Estimated by a model fitted to DFT

Formula & System & Method & Remark & Result \\
\hline
α-quartz SiO2 & first-neighbour pair formed by one Li atom in place of a host Si atom and substitutional O on the Si site & ML-estimated HSE06 & shallow levels aren't counted & ε(0/-1) above the valence band maximum 2.51 eV \\
SiC & mobile interstitial He, q = +2, 4H & ML-estimated r2SCAN & - & rate-limiting migration barrier 2.09 eV \\